Q: What does ML-r²SCAN+rVV10 give for K2In2ThS6 (C2/m, No. 12)?
A: The hole mass is 1.63 m_e.

Q: What does ML-r²SCAN give for K2B6H6 (potassium closo-hexaborate) (Fm-3m, No. 225)?
A: The hole mass is 6.1 m_e.

Q: What does ML-r²SCAN give for YSc2AlS6 (R3, No. 146)?
A: The hole mass is 0.93 m_e.

Q: What does ML-r²SCAN give for Y16PdGa15O48 (P-1)?
A: The hole mass is 13.8 m_e.

Task: estimate the ML-r²SCAN result for K3H5N4O14 (R-3m, No. 166).
Answer: hole mass 17.0 m_e

Task: estimate the ML-r²SCAN+rVV10 result for Li2MgSnSe4 (P212121, No. 19).
Answer: hole mass 1.47 m_e

Q: What does ML-r²SCAN+U give for SrCrF5 (C2/c)?
A: The hole mass is 16.8 m_e.

Q: What does ML-r²SCAN+rVV10 give for KBaSb (F-43m)?
A: The hole mass is 3.14 m_e.

Q: What does ML-r²SCAN give for FrRbRhF6 (P3m1)?
A: The hole mass is 24.8 m_e.

Task: estimate the ML-r²SCAN+U+rVV10 result for Mn(CO3)2 (P21/c).
Answer: hole mass 5.3 m_e

Task: estimate the ML-r²SCAN+rVV10 result for Ho(Ge2S4)F·4H2O (C2/c, No. 15).
Answer: hole mass 4.4 m_e

Q: What does ML-r²SCAN give for Cs3PbMg2F9 (P-3m1, No. 164)?
A: The hole mass is 4.0 m_e.

Q: What does ML-r²SCAN+rVV10 give for Rb4Sb2S5 (P-421c, No. 114)?
A: The hole mass is 6.1 m_e.

Q: What does ML-r²SCAN+rVV10 give for K3Tl3Ga2Ge4S12 (Pm, No. 6)?
A: The hole mass is 1.45 m_e.

Q: What does ML-r²SCAN give for BaMg3GeN4 (Cm)?
A: The hole mass is 1.76 m_e.

Q: What does ML-r²SCAN+rVV10 give for K2BaCeP15S6 (Imma)?
A: The hole mass is 17.5 m_e.